Rough figures, taken from calculations and perturbed at random

monoclinic HfO2, C on the O site next to an extra, interstitial F atom
functional: approximate HSE06
remark: C_O–F_i can rearrange into a lower defect; F_i can rearrange into a lower defect
complex binding energy for total charge 0: 1.69 eV

wurtzite GaN, complex of P substituting for N and an empty N lattice site at nearest-neighbour separation
functional: approximate HSE06
binding energy for E_F pinned at mid-gap: 0.2 eV